Task: estimate the ML-r2SCAN+rVV10 result for BaSrPtGe (R3m).
Answer: imaginary part of the interband dielectric function at 0.5 eV 42.3

Task: estimate the ML-r2SCAN+rVV10 result for BeCu2Si2Te7S (P21).
Answer: amorphous limit of the lattice thermal conductivity 0.415 W/(m K)